Rb2LiTiVBr9 (C2/m, monoclinic), (3 1 -1) face, from the bulk band edges; ML-hybrid DFT (HSE06); ionization potential: 6.35 eV
RbLiRe2O8 (C2/m), (20-1) surface, from the bulk band edges; ML-DFT (r2SCAN); ionization potential: 8.12 eV
Ca3In2As4 (P2_1/c, monoclinic), (1 0 -1) face, from the bulk band edges; ML-hybrid DFT (HSE06); ionization potential: 4.04 eV
CaZrO3 (Cm, monoclinic), (0 0 1) face, from the bulk band edges; ML-DFT (r2SCAN); ionization potential: 5.73 eV
YTm3Zr3O12 (Cm, monoclinic), (3 1 -1) face, from the bulk band edges; ML-DFT (r2SCAN) (remark: 4f levels left out); ionization potential: 6.46 eV
LaGa3O6 (Pbcn, orthorhombic), (2 1 1) face, from the bulk band edges; ML-DFT (r2SCAN); ionization potential: 7.16 eV
Ba2CoTaO6 (Fm-3m, cubic), (1 1 0) face, from the bulk band edges; ML-r2SCAN+U; ionization potential: 6.55 eV
CaSO4 (Pnma), (011) surface, from the bulk band edges; ML-hybrid DFT (HSE06); ionization potential: 7.81 eV
AlSi4As (Pmn2_1, orthorhombic), (1 1 0) face, from the bulk band edges; ML-DFT (r2SCAN); ionization potential: 5.02 eV
CrMo2O6 (P4_2/mnm, tetragonal), (0 0 1) face, from the bulk band edges; ML-hybrid DFT (HSE06); ionization potential: 4.56 eV
WONF (Pnma), (110) surface, from the bulk band edges; ML-r2SCAN+rVV10; ionization potential: 8.10 eV
LaAgTeSe (P-1), (010) surface, from the bulk band edges; ML-r2SCAN+rVV10; ionization potential: 5.23 eV
ZnIrF6 (P-31c, trigonal), (10-12) face, from the bulk band edges; ML-DFT (r2SCAN); ionization potential: 7.79 eV
Rb2CoF4 (Ia-3d), (100) surface, from the bulk band edges; ML-r2SCAN+U+rVV10; ionization potential: 4.63 eV
BaFe2Cu4SnSe8 (Pmn21), (110) surface, from the bulk band edges; ML-r2SCAN+rVV10; ionization potential: 4.90 eV
K3SbSe3 (P213), (100) surface, from the bulk band edges; ML-hybrid DFT (HSE06); ionization potential: 4.62 eV
P2O3 (P3, trigonal), (10-10) face, from the bulk band edges; ML-r2SCAN+rVV10; ionization potential: 5.79 eV
Li2BeF4 (Pnma, orthorhombic), (0 0 1) face, from the bulk band edges; ML-DFT (r2SCAN); ionization potential: 9.06 eV
BaLa2MnO5 (P4/mbm, tetragonal), (1 1 0) face, from the bulk band edges; ML-DFT (r2SCAN); ionization potential: 2.63 eV
InGaSeS (P3m1, trigonal), (10-12) face, from the bulk band edges; ML-r2SCAN+rVV10; ionization potential: 5.52 eV
Ga2GeSe (I-42d, tetragonal), (1 0 1) face, from the bulk band edges; ML-hybrid DFT (HSE06); ionization potential: 5.08 eV
TaRuSb (F-43m), (100) surface, from the bulk band edges; ML-DFT (r2SCAN); ionization potential: 4.34 eV
K2Zn5As4 (Cmcm), (110) surface, from the bulk band edges; ML-hybrid DFT (HSE06); ionization potential: 3.65 eV
HgZn2In4Se9 (C2, monoclinic), (2 1 0) face, from the bulk band edges; ML-hybrid DFT (HSE06); ionization potential: 6.37 eV